# Approximate values from a learned model for materials that may not exist

According to ML-DD-r2SCANH with spin-orbit coupling, BaSr2Ca2O5 [Pmc2_1, No. 26] has an estimated band-gap energy of 5.59 eV. At the ML-r2SCAN+rVV10 level, the (001) facet of C3N [C2/m, No. 12] shows an E_surf of 0.17 J m⁻².